Properties predicted by machine learning for possibly hypothetical materials (not calculations).

[ML-DFT (r2SCAN)] In₂Ge₃N₄ (space group Pca2₁, No. 29): estimated band gap = 0.00 eV
[ML-r²SCAN+rVV10] Tl₂Pa₃Sb₆ (space group C2/m, No. 12): estimated band gap = 0.00 eV
[ML-r²SCAN+rVV10] ZnSn₂As₂ (space group R3m, No. 160): estimated band gap = 0.00 eV
[ML-r²SCAN+U] HfLaTiF₆ (space group Cc, No. 9): estimated band gap = 1.52 eV
[ML-r²SCAN+U] Fe₂ZrO₄ (space group R-3, No. 148): estimated band gap = 2.36 eV
[ML-r²SCAN+rVV10] K₂OsBr₄Cl₂ (space group C2/m, No. 12): estimated band gap = 0.51 eV
[ML-r²SCAN+rVV10] K2NaAu4 (space group R-3m): estimated band gap = 0.00 eV
[ML-DFT (r2SCAN)] Sc₆AgIn₃ (space group P2₁/m, No. 11): estimated band gap = 0.00 eV
[ML-DFT (r2SCAN)] Sr₁₈Ga₃Fe₆As₈ (space group P3, No. 143): estimated band gap = 0.00 eV
[ML-r²SCAN+rVV10] Ba₂In₆PbO₆ (space group Pmmn, No. 59): estimated band gap = 0.00 eV
[ML-DFT (r2SCAN)] Sn₄SbTe₅ (space group I4/mmm, No. 139): estimated band gap = 0.00 eV
[ML-DFT (r2SCAN)] MgIn2As (space group P4/mmm): estimated band gap = 0.00 eV